Values estimated by a neural network for known or invented materials (not calculations):

ML-r2SCAN meta-GGA gives As/Zn site exchange in AsInO₄Zn in P2₁ (charge: 0) an energy to exchange two nearby atoms of 1.9 eV.
ML-r2SCAN meta-GGA gives Pd and Si on each other's sites in Co3PdSi6 in R-3m (charge: 0) an energy to exchange two nearby atoms of 1.4 eV.
ML-r2SCAN meta-GGA gives Cr and Pt on each other's sites in Y2CrPt2 in C2/m (charge: 0) an energy to exchange two nearby atoms of 1.3 eV.
ML-r2SCAN meta-GGA gives Ag/Al site exchange in orthorhombic silver aluminum oxide (charge: 0) an energy to exchange two nearby atoms of 3.1 eV.
ML-r2SCAN meta-GGA predicts that Ge/Mg site exchange in magnesium metagermanate (MgGeO₃) in C2/c (charge: 0) has an energy to exchange two nearby atoms of 2.3 eV.
ML-r2SCAN meta-GGA predicts that Gd/Pr site exchange in Gd₃O₆Pr in R3̄ (charge: 0) has an energy to exchange two nearby atoms of 0.0 eV.
ML-r2SCAN meta-GGA gives Mg and Zr on each other's sites in MgZr(AlO3)2 in R-3 (charge: 0) an energy to exchange two nearby atoms of 1.0 eV.
ML-r2SCAN meta-GGA predicts that Nb/Au site exchange in AuNb₁₄Ta in Im3̄ (charge: 0) has an energy to exchange two nearby atoms of 0.1 eV.
ML-r2SCAN meta-GGA predicts that Fe/Mn site exchange in Fe₄MnPt₅ in P4/mmm (charge: 0) has an energy to exchange two nearby atoms of 0.2 eV.
ML-r2SCAN+U predicts that Cu/Mg site exchange in CuMgO₆V₂ in C2 (charge: 0) has an energy to exchange two nearby atoms of 0.2 eV.
ML-r2SCAN meta-GGA gives Ni/Pd site exchange in NiPd₂ in P3̄m1 (charge: 0) an energy to exchange two nearby atoms of 0.2 eV.
ML-r2SCAN meta-GGA predicts that Ga and Mg on each other's sites in MgGaAlON2 in Cmc21 (charge: 0) has an energy to exchange two nearby atoms of 1.0 eV.
ML-r2SCAN meta-GGA predicts that Ca/Hf site exchange in Ca₂Hf₇O₁₆ in R3̄ (charge: 0) has an energy to exchange two nearby atoms of 1.6 eV.
ML-r2SCAN meta-GGA predicts that V/In site exchange in Ag₂CaIn₂Ti₂V in P4/mmm (charge: 0) has an energy to exchange two nearby atoms of 1.0 eV.
ML-r2SCAN meta-GGA gives Rb/Sb site exchange in CsCu₆Rb₂Sb₆ in C2/m (charge: 0) an energy to exchange two nearby atoms of 1.8 eV.
ML-r2SCAN+U gives Ta/Sb site exchange in O₄SbTa in I4₁md (charge: 0) an energy to exchange two nearby atoms of 1.1 eV.
ML-r2SCAN meta-GGA predicts that Sn/Pd site exchange in Cu₆NiPd₂Sn₃ in Pmma (charge: 0) has an energy to exchange two nearby atoms of 0.8 eV.
ML-r2SCAN+rVV10 gives N and O on each other's sites in Ir14H8Sn2N6O in C2/c (charge: 0) an energy to exchange two nearby atoms of 0.1 eV.
ML-r2SCAN meta-GGA predicts that Al/Si site exchange in AlSiTh in P2₁/m (charge: 0) has an energy to exchange two nearby atoms of 0.6 eV.
ML-r2SCAN meta-GGA predicts that Al/Ti site exchange in Al₄TiU in Pbam (charge: 0) has an energy to exchange two nearby atoms of 1.2 eV.
ML-r2SCAN meta-GGA predicts that Ge/Ca site exchange in Ca₂GeNi₂ in Fdd2 (charge: 0) has an energy to exchange two nearby atoms of 2.6 eV.
ML-r2SCAN meta-GGA predicts that Ti/Mo site exchange in Mo₇Ti in Im3̄m (charge: 0) has an energy to exchange two nearby atoms of 0.0 eV.
ML-r2SCAN meta-GGA predicts that C and Rh on each other's sites in Rh5C2 in C2/c (charge: 0) has an energy to exchange two nearby atoms of 5.3 eV.
ML-r2SCAN meta-GGA predicts that Ge/Hf site exchange in GeHf₃ in Pm3̄n (charge: 0) has an energy to exchange two nearby atoms of 1.6 eV.
ML-r2SCAN meta-GGA predicts that Al/Ba site exchange in barium monoaluminate (BaAl₂O₄) in P2₁/m (charge: 0) has an energy to exchange two nearby atoms of 5.9 eV.
ML-r2SCAN meta-GGA predicts that B and In on each other's sites in In3BN4 in Cm (charge: 0) has an energy to exchange two nearby atoms of 0.5 eV.
ML-r2SCAN meta-GGA predicts that Ni/Al site exchange in Al₁₀Na₇Ni₃O₂₄ in Amm2 (charge: 0) has an energy to exchange two nearby atoms of 0.5 eV.
ML-r2SCAN meta-GGA gives H/C site exchange in C₁₁H₁₀ClNO₃ in P2₁ (charge: 0) an energy to exchange two nearby atoms of 0.8 eV.
ML-r2SCAN meta-GGA predicts that Hf and Mg on each other's sites in MgHf2Nb3N6 in C2/m (charge: 0) has an energy to exchange two nearby atoms of -0.1 eV.
ML-r2SCAN meta-GGA gives Mg/Ca site exchange in Au₂CaGaMg in I4̄m2 (charge: 0) an energy to exchange two nearby atoms of 0.9 eV.
ML-r2SCAN meta-GGA predicts that Pd/Y site exchange in Ga₁₂Pd₁₆Pt₈Y₃ in Ama2 (charge: 0) has an energy to exchange two nearby atoms of 1.8 eV.
ML-r2SCAN meta-GGA gives Mn/K site exchange in KLiMnS₂ in I4̄m2 (charge: 0) an energy to exchange two nearby atoms of 3.0 eV.